Estimates, from a fitted model

Columns: ML-estimated enthalpy of formation [eV/atom]; ML-estimated θ_D [K]; ML-estimated heat conductivity [W/(m K)]
CaCd2 is -0.32, 221, 34
Lu3Fe5O12 is -2.56, 487, 5.8
LuAg5 is -0.18, 216, 64
Co8Sb7 (P2_13, no. 198) is -0.18, 346, 13
K3BH6 is -0.36, 299, 1.8
Sn3Yb8 is -0.57, 173, 1.1
Eu2BaO4 is -3.32, 329, 2.7
Eu5Ge3 is -0.81, 202, 1.4
Pr3TmO6 is -3.77, 363, 2.6
Ga2MnZn2KS6F is -1.28, 276, 1.3
TaRb2O5 is -2.03, 210, 1.0
CdNi5Se is -0.15, 306, 19
Ba3Sm2Br2O5 is -3.28, 260, 1.5
P2O7 is -1.50, 275, 4.7
ZrNH is -1.28, 587, 9
Ca2Mg3O7Y is -3.29, 627, 3.5
C2O3 is -0.96, 275, 4.5
HfI4O12 is -0.87, 240, 1.4
Pt7Pd3 is -0.01, 253, 61
Na2CdV2O7 is -2.22, 364, 2.1
cobalt digermanide (P6_222, no. 180) is -0.14, 408, 29
Cs2SiHg3AsI9 is -0.66, 98.1, 0.21
Ga4H4Cl is -0.21, 248, 2.5
lutetium monosilicide is -0.86, 352, 26
OsK2I6 is -0.74, 101, 0.58
LaTe5 is -0.78, 155, 13
GaSr is -0.45, 232, 11
ScBr3 is -1.99, 165, 1.7
ZrN2 is -1.27, 712, 27
Ni2Zn is -0.19, 392, 50
caesium hexafluorophosphate is -3.00, 175, 1.3
YGdO3 is -3.86, 438, 2.9